Approximate values: calculated results with some random noise added.

Going by approximate DFT-HSE06, the dopant segregation energy (interface minus Ge bulk) for Te substituting for Ge or Si at the interface of Ge grown on Si0.25Ge0.75(001) (1.59×10¹⁴ per cm²) (remark: the alloy is an ordered stand-in) should be about 0.0 eV.
With the approximate r2SCAN with HSE06 band edges functional, the hole barrier height for the HfIr3/InGaAs2(001) interface (remark: this method failed its lab check) works out to about 0.55 eV.
We consider the As-on-Si defect in atomic layer 4 (site 1, next to 4 Si atoms) of the Si/amorphous Ti0.50Si0.50 junction, sample 3, for which the approximate HSE06 (Ansatz, unrelaxed, k points: 2) segregation energy relative to the bulk is 0.1 eV.
Property: interface segregation energy with respect to a bulk-like site in In0.5Al0.5P; system: S incorporated on the P sublattice at the In0.5Al0.5P-on-In0.5Ga0.5P(001) interface (0.78×10¹⁴ per cm²); approximate DFT-r2SCAN value: 0.0 eV.
Approximate PBE0 | a Ga-site vacancy neighboring a Ge substitutional on Ga in monoclinic gallium(III) oxide (remark: v_Ga can rearrange into a lower defect) | pair binding energy (> 0 is attractive) for Ge_Ga^1+ + V_Ga^1- -> (Ge_Ga-V_Ga)^0 | about 0.94 eV
When a Ga substitutional on P in indium phosphide (remark: Ga_P(+1) can rearrange into a lower defect) is treated with approximate DFT-HSE06, the (1+/0) charge transition level below the CBM is 0.98 eV.
